Surrogate-model predictions

estimated r²SCAN+rVV10 predicts that a CuZn (110)/V-ended A15-structured V3Si (001) stack (remark: this method has passed no lab check, and failed one on pairs that react) has a work of separation of 3.28 J m-2.

estimated r²SCAN+rVV10 predicts that β-W (100) covered by CsCl-type LiTl (110) has a work of separation of 2.52 J m-2.

estimated r²SCAN+rVV10 gives tetragonal Cu2CdSiTe4 (110) covered by cubic InAs (110) a work of separation of 0.71 J m-2.

estimated r²SCAN+rVV10 gives monoclinic Al2O3 (100) covered by cubic KZnF3 (110) a work of separation of 0.76 J m-2.

estimated r²SCAN+rVV10 predicts that tetragonal PrOCl (001) covered by tetragonal Zr3Te (100) (remark: this method failed a lab check: work of separation) has a work of separation of 0.77 J m-2.

estimated r²SCAN+rVV10 predicts that Fm-3m Al(111) on I4/mmm Ba4Sb2O(001) (remark: this method failed a lab check: work of separation) has a work of separation of 0.94 J m-2.

estimated r²SCAN+rVV10 gives orthorhombic Ca2SiO4 (100) covered by cubic FeCo (110) (remark: this method failed a lab check: work of separation) a work of separation of 0.73 J m-2.

estimated r²SCAN+rVV10 predicts that tetragonal Nb4N5 (100) covered by monoclinic Ni5Ge3 (100) has a work of separation of 2.73 J m-2.

estimated r²SCAN+rVV10 predicts that orthorhombic Fe3C (110) covered by hexagonal Mg (0001) has a work of separation of 2.04 J m-2.

estimated r²SCAN+rVV10 predicts that orthorhombic RuSb2 (010) covered by cubic CaS (100) has a work of separation of 0.38 J m-2.

estimated r²SCAN+rVV10 predicts that rhombohedral FeBO3 (0001) covered by CsCl-type ThTe (111) (remark: this method failed a lab check: work of separation) has a work of separation of 3.06 J m-2.

estimated r²SCAN+rVV10 predicts that rhombohedral Ni3S2 (10-11) covered by tetragonal YSi2 (001) has a work of separation of 2.18 J m-2.

estimated r²SCAN+rVV10 predicts that CsCl-type HoHg (100) covered by bcc Cr (100) has a work of separation of 2.59 J m-2.

estimated r²SCAN+rVV10 gives P4/mmm TiAl(110) on P63mc CdBr2(0001) (remark: this method failed a lab check: work of separation) a work of separation of 0.32 J m-2.

estimated r²SCAN+rVV10 gives cubic BaTe (100) covered by tetragonal WB (001) (remark: this method failed a lab check: work of separation) a work of separation of 0.89 J m-2.

estimated r²SCAN+rVV10 gives cubic K2SiF6 (110) covered by fluorite ThO2 (110) a work of separation of 0.6 J m-2.

estimated r²SCAN+rVV10 predicts that CsCl-type PrCd (110) covered by cubic Mo3Ga (110) has a work of separation of 3.12 J m-2.

estimated r²SCAN+rVV10 predicts that Au(111) on Si3N4(10−10) (β-silicon nitride structure) (remark: this method failed its lab check) has a work of separation of 1.37 J m-2.

estimated r²SCAN+rVV10 gives orthorhombic Pd3Te2 (010) covered by β′-NbRu (101) a work of separation of 2.93 J m-2.

estimated r²SCAN+rVV10 gives Fm-3m Co2MnSn(111) on Pnma Ni2Si(101) a work of separation of 4.44 J m-2.

estimated r²SCAN+rVV10 gives orthorhombic Ca2SiO4 (100) covered by body-centered tetragonal In (101) (remark: this method failed a lab check: work of separation) a work of separation of 0.68 J m-2.

estimated r²SCAN+rVV10 predicts that Fm-3m ScB12(111) on Pm-3m PrCd(100) has a work of separation of 3.96 J m-2.

estimated r²SCAN+rVV10 gives cubic BaSnO3 (110) covered by tetragonal GeO2 (110) a work of separation of 1.04 J m-2.

estimated r²SCAN+rVV10 predicts that CsCl-type TlCl (110) covered by cubic Cu3Au (111) (remark: this method failed a lab check: work of separation) has a work of separation of 0.8 J m-2.

estimated r²SCAN+rVV10 predicts that Pnnm NiSb2(101) on P63/mmc Zn(0001) has a work of separation of 1.06 J m-2.

estimated r²SCAN+rVV10 gives orthorhombic BaCl2 (100) covered by β-MoTe2 (001) (remark: this method failed a lab check: work of separation) a work of separation of 0.21 J m-2.

estimated r²SCAN+rVV10 gives B2 YAg (111) covered by tetragonal Ti3Ge (110) a work of separation of 2.36 J m-2.

estimated r²SCAN+rVV10 gives tetragonal W5Si3 (110) covered by hexagonal Ru (0001) a work of separation of 5.04 J m-2.

estimated r²SCAN+rVV10 gives orthorhombic YCuS2 (100) covered by tetragonal CaMoO4 (101) a work of separation of 0.75 J m-2.

estimated r²SCAN+rVV10 gives C2/m CuAl(10-1) on P4/nmm ThOS(001) (remark: this method failed a lab check: work of separation) a work of separation of 0.98 J m-2.

estimated r²SCAN+rVV10 gives tetragonal Sn (110) covered by cubic CoAl (111) a work of separation of 3.49 J m-2.

estimated r²SCAN+rVV10 predicts that Pm-3m SrTl(110) on C2/m CuAl(001) has a work of separation of 2.15 J m-2.